These calculated values have been blurred a little, so none is exact

formula, case, functional, binding energy with pair and constituents neutral [eV]
polar orthorhombic HfO2, nearest-neighbour pair of substitutional F on the O site and the Ti_Hf substitutional defect, approximate HSE06, 2.57